Estimated by a model fitted to DFT

{"formula": "spinel MgIn2S4 (100) covered by tetragonal Ta2Se (001)", "xc": "estimated r2SCAN+rVV10", "remark": "this method failed a lab check: work of separation", "work of separation per unit area [J/m2]": 0.33}
{"formula": "Nb (110)–α-cristobalite-structured SiO2 (111) interface", "xc": "estimated r2SCAN+rVV10", "remark": "this method failed a lab check: a work of adhesion's change between two substrates", "interface separation energy [J/m2]": 1.53}
{"formula": "P-3m1 MgBe2N2(10-11) on F-43m AlP(100)", "xc": "estimated r2SCAN+rVV10", "work of separation per unit area [J/m2]": 1.12}
{"formula": "rhombohedral Ba3As2O8 (0001) covered by fcc Au (110)", "xc": "estimated r2SCAN+rVV10", "remark": "this method failed a lab check: work of separation", "work of separation per unit area [J/m2]": 0.52}
{"formula": "hexagonal GaN (10-10) covered by bcc Mo (100)", "xc": "estimated r2SCAN+rVV10", "remark": "this method failed a lab check: work of separation", "work of separation per unit area [J/m2]": 2.95}
{"formula": "cubic GaP (110) covered by rhombohedral Sr2NI (11-20)", "xc": "estimated r2SCAN+rVV10", "work of separation per unit area [J/m2]": 0.63}
{"formula": "P213 CoSi(111) on R-3m Ca2Pt3O8(0001)", "xc": "estimated r2SCAN+rVV10", "remark": "this method failed a lab check: work of separation", "work of separation per unit area [J/m2]": 1.94}
{"formula": "cubic HfN (100) covered by hexagonal C (0001)", "xc": "estimated r2SCAN+rVV10", "work of separation per unit area [J/m2]": 0.79}
{"formula": "I4/mcm Mo2B(101) on I4/mcm Co2B(110)", "xc": "estimated r2SCAN+rVV10", "work of separation per unit area [J/m2]": 5.29}
{"formula": "Pm-3m YMg(110) on Pm-3m Sr3BiN(110)", "xc": "estimated r2SCAN+rVV10", "remark": "this method failed a lab check: work of separation", "work of separation per unit area [J/m2]": 0.96}
{"formula": "trigonal MgCl2 (0001) covered by marcasite-type CuSe2 (101)", "xc": "estimated r2SCAN+rVV10", "remark": "this method failed a lab check: work of separation", "work of separation per unit area [J/m2]": 0.17}
{"formula": "tetragonal Cu2ZnSiTe4 (001) covered by cubic NaBr (110)", "xc": "estimated r2SCAN+rVV10", "work of separation per unit area [J/m2]": 0.44}
{"formula": "hexagonal Ho (0001) covered by monoclinic Ir4Si5 (100)", "xc": "estimated r2SCAN+rVV10", "work of separation per unit area [J/m2]": 3.82}
{"formula": "cubic Rb2Te (110) covered by cubic Mo3Si (110)", "xc": "estimated r2SCAN+rVV10", "remark": "this method failed a lab check: work of separation", "work of separation per unit area [J/m2]": 1.04}
{"formula": "P-43m Cu3NbS4(100) on P-43m Cu3TaS4(100)", "xc": "estimated r2SCAN+rVV10", "work of separation per unit area [J/m2]": 1.26}
{"formula": "F-43m BP(110) on P213 RuSi(100)", "xc": "estimated r2SCAN+rVV10", "work of separation per unit area [J/m2]": 2.45}